# Surrogate-model predictions for possibly hypothetical materials

[ML-r2SCAN] NiPdAg in P3m1, No. 156: formation energy = 0.06 eV per atom
[ML-r2SCAN+rVV10] N-terminated Ti3AlN(111) (antiperovskite structure)–Au(001) interface (remark: this method failed a lab check): work of separation = 2.79 J/m²